Machine-learned estimates follow: all values approximate what the named method would give, and none is a calculation or measurement. Some random noise has been added.

The predicted pairwise binding energy for an extra Hf atom between lattice sites and a single Nb atom replacing Si on neighbouring sites in β-Si3N4 (remark: all defects neutral), using estimated HSE06, is 1.3 eV.
The entry for Bi occupying one P site as a nearest neighbour of interstitial Pd in zinc-blende InP records the estimated HSE06 complex binding energy (sum of the two neutral formation energies minus that of the neutral pair) as 0.27 eV.
Density functional theory with estimated HSE06 puts the association energy (energy released on pairing, with all species neutral) for substitutional S on the C site adjacent to In occupying one Si site in SiC (F-43m) at 2.6 eV.
At the estimated HSE06 level, the pair stabilization energy (energy saved by combining two neutral defects into a neutral complex) for one Si atom in place of a host O atom and a single Fe interstitial in adjacent positions in the Sc2O3 lattice is 3.5 eV.
In estimated HSE06, the binding energy (drop in energy from two distant neutral defects to one neutral pair) associated with the nearest-neighbour configuration of the Te-on-C substitution and the Ni_Si substitutional defect in SiC (F-43m) is 3.8 eV.
For an extra Ni atom between lattice sites and the Au interstitial in adjacent positions in the bulk 2H-WS2 lattice, estimated HSE06 gives the pair stabilization energy (energy saved by combining two neutral defects into a neutral complex) as 1.01 eV.
With exchange and correlation described by estimated HSE06, the binding energy (cost of moving the two defects far apart, all species neutral) for the Mn_i defect next to the O monovacancy in rutile SnO2 is 1.28 eV.
Within the estimated HSE06 approximation, the binding energy (energy released when two neutral defects form a neutral pair) for H substituting for Te adjacent to Cl at a site normally held by Te in zinc-blende CdTe takes the value 0.8 eV.
The estimated HSE06 result for the binding energy (energy released when two neutral defects form a neutral pair) of the Hf interstitial as a nearest neighbour of the Bi_O substitutional defect in rock-salt MgO is 6.8 eV.
Next is Ru on the Be sublattice and La at a site normally held by Be side by side in wurtzite BeO (remark: all defects neutral), where estimated HSE06 puts the binding energy at 1.1 eV.
In estimated HSE06, the defect-pair binding energy associated with rutile GeO2 containing the Li interstitial and interstitial H as nearest neighbours (remark: all defects neutral) is 0.8 eV.
Note that the estimated HSE06 defect binding energy (pair and separate parts all uncharged, positive means bound) for the 1NN complex of In substituting for Mo with one Ag atom adsorbed on the sheet in monolayer MoSe2 is 2.0 eV.
Result for a defect pair in zinc-blende ZnTe with Sn substituting for Zn next to the C interstitial, estimated HSE06 level, defect-pair binding energy (all species neutral, positive for attraction): about 2.2 eV.
Checked the estimated HSE06 pair dissociation energy (energy needed to split the neutral pair into isolated neutral defects) for the nearest-neighbour pair of a single Sn atom replacing Cd and the Au_i defect in zinc-blende CdTe and got 0.6 eV.
The short answer is that the estimated HSE06 pair binding strength (energy by which the neutral pair lies below its separate neutral constituents) for one Li atom in an interstitial position as a nearest neighbour of substitutional As on the B site in bulk hexagonal BN is 2.1 eV.
We consider the Mg_Be substitutional defect next to a vacancy left by a missing Be atom in BeO (P63mc) (remark: all defects neutral), for which the estimated HSE06 pair binding energy is 1.0 eV.
The estimated HSE06 pairwise binding energy for an extra F atom between lattice sites immediately neighbouring substitutional Cu on the Hf site in HfO2 (P21/c) (remark: all defects neutral) is 0.6 eV.
